According to ML-HSE06, HLi3O4Po (P21/m) has a predicted band gap of 4.79 eV.

According to ML-HSE06, LaNaSSb (R-3m) has a predicted band gap of 0.05 eV.

At the ML-HSE06 level, NaNiPS4 (I4/mcm) shows a predicted band gap of 2.46 eV.

According to ML-HSE06, GeF4 (germanium tetrafluoride) (I41/amd) has a predicted band gap of 6.88 eV.

At the ML-HSE06 level, S2Se6Ta4Ti (P63/mmc) shows a predicted band gap of 0.00 eV.

According to ML-HSE06, Ag2Na3S3Se6SiU2 (P1) has a predicted band gap of 1.91 eV.

At the ML-HSE06 level, Al2Au2Ti3Zr (P3m1) shows a predicted band gap of 0.00 eV.

According to ML-HSE06 with spin-orbit coupling, O26Ra3Si4Ta6 (Pmmn) has a predicted band gap of 4.69 eV.

According to ML-HSE06, NPbTi2 (P63/mmc) has a predicted band gap of 0.00 eV.

At the ML-HSE06 level, Ag2As4Li3O20Se2U (P21/c) shows a predicted band gap of 3.30 eV.

At the ML-HSE06 level, Y2(SeO3)3 (yttrium selenite) (P-1) shows a predicted band gap of 5.52 eV.

At the ML-HSE06 level, InRb2Sb2 (Cmcm) shows a predicted band gap of 0.91 eV.

At the ML-HSE06 level, Tl2Cs2BaP14 (R-3) shows a predicted band gap of 2.26 eV.

According to ML-HSE06, MgCdSe2 (Pc) has a predicted band gap of 2.56 eV.

According to ML-HSE06, Ag3CuNa4Se2W6 (Pnnm) has a predicted band gap of 0.00 eV.

At the ML-G0W0 with spin-orbit coupling level, Cs2O11Sn2Y4Zn2 (C2/c) shows a predicted band gap of 4.03 eV.

According to ML-HSE06, C12H12O6P2Pb (C2/c) has a predicted band gap of 4.76 eV.

According to ML-HSE06, Bi4Ga3S24Tl9 (Pm) has a predicted band gap of 1.52 eV.

At the ML-HSE06 level, Al4As2Se3 (P21) shows a predicted band gap of 2.65 eV.

At the ML-HSE06 level, Y2Cr3O12 (yttrium chromate(VI)) (Fddd) shows a predicted band gap of 3.42 eV.

According to ML-HSE06, Eu2NHCl2 (Ibam) has a predicted band gap of 2.43 eV.

At the ML-HSE06 level, NaAuSn2Se4 (P2/m) shows a predicted band gap of 0.00 eV.

According to ML-HSE06, Cu2BeSnS4 (P4/mmm) has a predicted band gap of 0.56 eV.

According to ML-DD-r2SCANH with spin-orbit coupling, As4BaCs4O12Sr3 (R3) has a predicted band gap of 6.34 eV.

According to ML-HSE06, NbO12TaTi2Y2 (P-31c) has a predicted band gap of 4.77 eV.

At the ML-evGW0 level, BiInO6Sc2 (P-1) shows a predicted band gap of 4.46 eV.

At the ML-HSE06 level, As2Ca6PS (P21/c) shows a predicted band gap of 0.04 eV.

According to ML-HSE06, Y6Sb2PTe3 (C2/m) has a predicted band gap of 0.00 eV.

At the ML-DD-RSH-CAM with spin-orbit coupling level, InAl4As5 (Cmc21) shows a predicted band gap of 2.26 eV.

At the ML-HSE06 level, BaS4Zn3 (I-42m) shows a predicted band gap of 2.71 eV.

At the ML-HSE06 level, BaAu2P2 (I4/mmm) shows a predicted band gap of 0.00 eV.

According to ML-HSE06, Br2Fe2MnO2 (C2/m) has a predicted band gap of 3.00 eV.